CaGaO5Ta (#119), 300 K by ML-r²SCAN → lattice thermal conductivity κl in the absence of isotopic disorder 5 W m-1 K-1
BaHgS2 (#26), nitrogen substituting for sulfur, under the most favorable growth conditions for the defect by ML-r²SCAN+rVV10 with HSE06 band edges (remark: further charges may be stable) → E_form (EF at midgap) 4.1 eV
Sn (100)/monazite-type LaPO4 (010) by ML-r²SCAN+rVV10 with HSE06 band edges → Ec − EF at the interface 3.5 eV
Fe2Se3Te (#6) by ML-r²SCAN → enthalpy of formation -0.2 eV atom⁻¹
Hf2InNa2Zn19 (#35) by ML-r²SCAN → rigidity modulus 45 GPa
TiRu/ZnO (0001) stack by ML-r²SCAN with HSE06 band edges (remark: this method failed a lab check) → Ec − EF at the interface -0.7 eV
AgBSe2 (#122) by ML-DD-RSH-CAM with spin-orbit coupling → predicted band gap Eg 2.8 eV
Pt2S6Sn (#12), manganese substituting for tin, under the most favorable growth conditions for the defect by ML-r²SCAN+rVV10 with HSE06 band edges (remark: further charges may be stable) → E_form (EF at midgap) 0.2 eV
BaSe (100) on top of Cu (111), coincidence cell 3 by ML-r²SCAN+rVV10 (remark: this method failed a lab check) → W_sep 1.0 J/m²
Ag2Al29Au18Be3Ca8Tb6 (#191) by ML-r²SCAN → ρ(300 K) 28 μΩ cm
AsLa2N(11-20) surface (#167) by ML-r²SCAN → surface energy σ 0.8 J/m²
amorphous Si42Pd35Ti23 oxide by ML-r²SCAN with HSE06's shift (remark: a learned potential made the glass; this method failed a lab check) → predicted Tauc gap energy ET 3.9 eV